ML-r²SCAN+rVV10 with HSE06 band edges predicts that P21/m ZrSe3(001) on F-43m InP(100) has a valence offset (film less substrate) of -0.41 eV.
ML-r2SCAN predicts that HLaSe (#194) has a mean lattice thermal conductivity with one isotope of each element at 300 K by the Boltzmann equation in r2SCAN of 12.1 W/(m K).
ML-r²SCAN+rVV10 predicts that AgLuNbSe₅ (#1) has a predicted band gap of 0.00 eV.
ML-r2SCAN predicts that TlRhGeSeS3 (R-3) (remark: without LO-TO splitting) has a highest zone-center phonon of 393 cm-1.
ML-HSE06 predicts that a N_O center in BaO₃Sn (#221) (remark: further charges may be stable) has a transition level above valence band (+1/0) of 1.21 eV.
ML-r²SCAN+rVV10 with HSE06 band edges predicts that Cu(100) on top of ScAl₃N₄(010) [wurtzite (11-20)] (remark: this method failed a lab check) has an electron barrier of 2.47 eV.
ML-HSE06, on the structure from r²SCAN+rVV10 predicts that HfO₃SSn₂ (#14) has an electronic permittivity in HSE06 of 6.42.
ML-evGW0 predicts that AlMg₆SbTe₇Zn (#31) has a predicted band gap of 3.27 eV.